These calculated values have been blurred a little, so none is exact

Compound & Space group & Case & Functional & Remark & Result \\
\hline
C54 titanium disilicide & - & diffusion of interstitial F & approximate DFT-r2SCAN & - & migration barrier E$_m$ in the [3 0 -1] direction 0.24 eV \\
ZnTe (zinc telluride) & - & diffusion of interstitial Ga, charge state +1 & approximate DFT-HSE06 & - & migration barrier for 3D diffusion 1.29 eV \\
3C-carborundum & - & diffusion of Si-site Sb via Si vacancies, charge state 0, unpaired electrons: 1 & approximate DFT-r2SCAN & - & migration barrier for 3D diffusion 4.33 eV \\
Si & Fd-3m & Ta migration by the interstitial mechanism, diamond-cubic, charge 0, unpaired electrons: 1 & approximate DFT-HSE06 & If the spin changes on the way, to 3 unpaired electrons, the barrier in r2SCAN could be as low as 2.43 eV; If the spin changes on the way, to 3 unpaired electrons, the barrier in HSE06 could be as low as 2.36 eV & migration barrier for 3D diffusion 3.07 eV \\
anatase titanium(IV) oxide & - & diffusion of Ti-site Y via Ti vacancies, charge state -5 & approximate DFT-r2SCAN & The guest and the vacancy have formal charges of one sign, so they may repel, and be kept together only by the definition & migration barrier E$_m$ in the [0 1 0] direction 2.05 eV \\
GaSb & F-43m & Pt migration by the interstitial mechanism, zinc-blende, charge 0 & approximate DFT-HSE06 & - & migration barrier for 3D diffusion 0.32 eV \\
bixbyite diindium trioxide & - & diffusion of interstitial Au, charge state +1 & approximate DFT-HSE06 & - & migration barrier for 3D diffusion 0.82 eV \\
β-trisilicon tetranitride & - & diffusion of interstitial Li, charge state +1 & approximate DFT-r2SCAN & - & migration barrier E$_m$ in the [0 0 1] direction 0.11 eV \\
hexagonal lanthanum sesquioxide & - & diffusion of interstitial Zn, charge state +2 & approximate DFT-HSE06 & The lowest form's or the saddle's largest moves, in the smaller cell and then in HSE06, add up to over 0.8 Å, so HSE06's value is less sure & E$_m$ in the (0 0 1) plane 0.11 eV \\
MgO (magnesium monoxide) & - & diffusion of O-site S via O vacancies, charge state +2 & approximate DFT-HSE06 & - & migration barrier for 3D diffusion 2.28 eV \\
W & Im-3m & Sn migration by the vacancy mechanism, bcc, on W's site, paired with a vacancy of W & approximate DFT-r2SCAN & - & migration barrier for 3D diffusion 2.59 eV \\
garnet Y$_3$Al$_5$O$_{12}$ & - & diffusion of interstitial Mo, charge state +2, unpaired electrons: 2 & approximate DFT-HSE06 & - & migration barrier for 3D diffusion 0.63 eV \\
bulk 2H-moly disulfide & - & diffusion of S-site Cl via S vacancies, charge state +1 & approximate DFT-r2SCAN & In r2SCAN, at the highest saddle, a mostly empty level lies below the host's valence edge, so the defect may not quite hold this charge there & E$_m$ in the (0 0 1) plane 3.01 eV \\
bixbyite scandium sesquioxide & - & diffusion of interstitial Ni, charge state 0 & approximate DFT-r2SCAN & - & migration barrier for 3D diffusion 0.82 eV \\
Ni (nickel) & - & diffusion of Ni-site Mn via Ni vacancies & approximate DFT-r2SCAN & - & migration barrier for 3D diffusion 0.74 eV \\
bulk 2H-tungsten(IV) sulfide & - & diffusion of interstitial Na, charge state +1 & approximate DFT-r2SCAN & r2SCAN's barrier changed by -0.16 eV from the smaller supercell to the larger, so it may not be converged in the cell's size & E$_m$ in the (0 0 1) plane 1.14 eV \\